Surrogate-model predictions

| formula | symmetry | system | functional | result |
|---|---|---|---|---|
| gallium(III) nitride (GaN) | - | Al_Ga-Clᵢ complex | estimated HSE06 | binding energy (positive if they attract) (Fermi level at mid-gap) 0.26 eV |
| monoclinic hafnium dioxide | - | In_Hf-Vac_Hf complex | ML-estimated HSE06 | binding energy (positive if they attract) (In_Hf(-1) + v_Hf(0) → In_Hf–v_Hf(-1)) 0.23 eV |
| zinc-blende boron arsenide | - | Hf_B-N_As complex | surrogate HSE06 | binding energy (positive if they attract) (Fermi level at the valence band's top) 1.05 eV |
| θ-Al2O3 | C2/m | interstitial H next to interstitial Na | ML-predicted HSE06 | binding energy (positive if they attract) (H_i(+1) + Na_i(+1) → H_i–Na_i(+2)) -0.39 eV |
| gallium(III) phosphide (GaP) | - | F_P-Vac_P complex | surrogate HSE06 | binding energy (positive if they attract) (F_P(-2) + v_P(-1) → F_P–v_P(-3)) 0.75 eV |
| beta-silicon nitride | - | Lu_Si-S_N complex | ML-HSE06 | binding energy (positive if they attract) (Lu_Si(0) + S_N(+1) → Lu_Si–S_N(+1)) 0.66 eV |
| bixbyite indium sesquioxide | - | Ta_In-Beᵢ complex | ML-predicted HSE06 | binding energy (positive if they attract) (Ta_In(+2) + Be_i(+2) → Ta_In–Be_i(+4)) -1.36 eV |
| CuAu-I ordered InGaAs2 | P-4m2 | Be on In's site next to O on As's site, an ordered alloy | ML-HSE06 | binding energy (positive if they attract) (between neutral defects) 1.04 eV |
| ordered Hf₀.₅Zr₀.₅O₂ | Pc, No. 7 | Ca_Hf-Vac_Hf complex, ordered alloy phase | estimated HSE06 | binding energy (positive if they attract) (between neutral defects) 1.38 eV |
| zinc-blende SiGe | F-43m | Na on Si's site next to a vacancy of Si, an ordered alloy | estimated HSE06 | binding energy (positive if they attract) (Na_Si(-2) + v_Si(-1) → Na_Si–v_Si(-3)) 0.67 eV |
| wurtzite ZnO | P63mc | Sr on Zn's site next to a vacancy of Zn | ML-predicted HSE06 | binding energy (positive if they attract) (Sr_Zn(0) + v_Zn(-1) → Sr_Zn–v_Zn(-1)) 0.64 eV |
| monoclinic gallia | - | Mg_Ga-Naᵢ complex | estimated HSE06 | binding energy (positive if they attract) (Fermi level at the conduction band's bottom) 0.62 eV |